Surrogate-model predictions

ML-r2SCAN+rVV10 run on LaAlO3 (10−10) with a La (111) overlayer (remark: this method failed a lab check: a work of adhesion's change between two substrates) finished: separation work = 1.57 J/m2
ML-r2SCAN+rVV10 run on R-3m Ti8C5(01-15) on P4/mmm FePd(001) finished: ideal work of separation (W_sep) = 4.53 J/m2
ML-r2SCAN+rVV10 run on KMgH3 (110) deposited on CeO2 (110) finished: ideal work of separation (W_sep) = 1 J/m2
ML-r2SCAN+rVV10 run on Pnma NiSi(011) on I41md NbAs(101) finished: ideal work of separation (W_sep) = 2.53 J/m2